Surrogate-model predictions

Q: What does ML-predicted r²SCAN+rVV10 give for a film of hexagonal Zr (10-10) on trigonal CaZn2As2 (0001) (remark: this method failed a lab check: work of separation)?
A: The work of separation is 2.45 J/m².

Q: What does ML-predicted r²SCAN+rVV10 give for a film of hexagonal Sc5Si3 (0001) on cubic Na2O (111) (remark: this method failed a lab check: work of separation)?
A: The work of separation is 1.59 J/m².

Q: What does ML-predicted r²SCAN+rVV10 give for P63/mmc Os(0001) on Cmcm Zr3AlN(010)?
A: The work of separation is 4.97 J/m².

Task: estimate the ML-predicted r²SCAN+rVV10 result for the NaF (001)/Os (0001) interface (remark: this method failed a lab check: a work of adhesion's change between two substrates).
Answer: work of separation 0.48 J/m²

Q: What does ML-predicted r²SCAN+rVV10 give for a film of cubic LaPt2 (111) on trigonal Ba5Ta4O15 (0001) (remark: this method failed a lab check: work of separation)?
A: The work of separation is 2.03 J/m².

Q: What does ML-predicted r²SCAN+rVV10 give for a film of hexagonal MgB2 (10-10) on cubic SrTl (100)?
A: The work of separation is 1.97 J/m².

Task: estimate the ML-predicted r²SCAN+rVV10 result for a film of trigonal Sc2C (0001) on hexagonal ZnO (0001)B (remark: this method failed a lab check: work of separation).
Answer: work of separation 4.53 J/m²

Task: estimate the ML-predicted r²SCAN+rVV10 result for a film of cubic TaIr3 (100) on orthorhombic SrNbO3 (010).
Answer: work of separation 4.04 J/m²

Q: What does ML-predicted r²SCAN+rVV10 give for a film of tetragonal TiGa3 (001) on tetragonal CoPt (101)?
A: The work of separation is 4.15 J/m².

Task: estimate the ML-predicted r²SCAN+rVV10 result for a film of cubic Ra (110) on cubic TmAu (110).
Answer: work of separation 1.31 J/m²

Task: estimate the ML-predicted r²SCAN+rVV10 result for a film of tetragonal MnIr (112) on hexagonal WC (10-11).
Answer: work of separation 4.64 J/m²

Task: estimate the ML-predicted r²SCAN+rVV10 result for the ThO2 (111)/Ce (001) interface (remark: this method failed a lab check: a work of adhesion's change between two substrates).
Answer: work of separation 1.4 J/m²

Q: What does ML-predicted r²SCAN+rVV10 give for a film of cubic Na2O (110) on cubic Mg2Si (110)?
A: The work of separation is 1.14 J/m².

Task: estimate the ML-predicted r²SCAN+rVV10 result for a film of orthorhombic CrB (111) on hexagonal GaN (10-10) (remark: this method failed a lab check: work of separation).
Answer: work of separation 2.29 J/m²

Q: What does ML-predicted r²SCAN+rVV10 give for R-3m RbTmS2(10-14) on Imma BaPbO3(121)?
A: The work of separation is 0.89 J/m².

Q: What does ML-predicted r²SCAN+rVV10 give for a film of cubic ErMg (111) on cubic BaS (100) (remark: this method failed a lab check: work of separation)?
A: The work of separation is 1.02 J/m².

Q: What does ML-predicted r²SCAN+rVV10 give for P42/mnm TiO2(100) on Fddd RuGa2(010)?
A: The work of separation is 0.82 J/m².

Q: What does ML-predicted r²SCAN+rVV10 give for Pm-3m ScAl3(100) on I4/mmm In(001)?
A: The work of separation is 1.64 J/m².

Q: What does ML-predicted r²SCAN+rVV10 give for a film of cubic HoRh (110) on tetragonal BiOF (001) (remark: this method failed a lab check: work of separation)?
A: The work of separation is 1.56 J/m².

Task: estimate the ML-predicted r²SCAN+rVV10 result for a film of hexagonal Zr (10-10) on cubic Sc4C3 (100) (remark: this method failed a lab check: work of separation).
Answer: work of separation 3.12 J/m²

Q: What does ML-predicted r²SCAN+rVV10 give for a film of tetragonal Na4OI2 (001) on tetragonal SrHCl (001)?
A: The work of separation is 0.17 J/m².

Q: What does ML-predicted r²SCAN+rVV10 give for a film of cubic TiN (100) on monoclinic CuAl (001)?
A: The work of separation is 1.62 J/m².

Task: estimate the ML-predicted r²SCAN+rVV10 result for a film of hexagonal Ti5Si3 (10-10) on cubic PbSe (100) (remark: this method failed a lab check: work of separation).
Answer: work of separation 2.37 J/m²

Q: What does ML-predicted r²SCAN+rVV10 give for I4/mcm CuAl2(211) on I41/amd Sn(100)?
A: The work of separation is 1.48 J/m².

Q: What does ML-predicted r²SCAN+rVV10 give for a film of cubic ScAl3 (110) on tetragonal WSi2 (001)?
A: The work of separation is 2.91 J/m².

Task: estimate the ML-predicted r²SCAN+rVV10 result for a film of orthorhombic NiGe (101) on cubic Ir (111).
Answer: work of separation 4.08 J/m²

Q: What does ML-predicted r²SCAN+rVV10 give for Pnma NiGe(001) on R-3m CuGaO2(11-20) (remark: this method failed a lab check: work of separation)?
A: The work of separation is 1.38 J/m².

Q: What does ML-predicted r²SCAN+rVV10 give for a film of cubic CoAl (110) on cubic ZrRh3 (100)?
A: The work of separation is 4.5 J/m².

Task: estimate the ML-predicted r²SCAN+rVV10 result for a film of cubic LiTl (110) on orthorhombic Nb2B3 (111).
Answer: work of separation 2.01 J/m²

Q: What does ML-predicted r²SCAN+rVV10 give for a film of orthorhombic Pd3B (110) on hexagonal Mo2GaC (10-12)?
A: The work of separation is 3.26 J/m².

Task: estimate the ML-predicted r²SCAN+rVV10 result for a film of trigonal PtSe2 (0001) on cubic DyH2 (111).
Answer: work of separation 1.65 J/m²

Q: What does ML-predicted r²SCAN+rVV10 give for the LiTaO3 (10−10)/Ir (111) interface (remark: this method failed a lab check: a work of adhesion's change between two substrates)?
A: The work of separation is 1.4 J/m².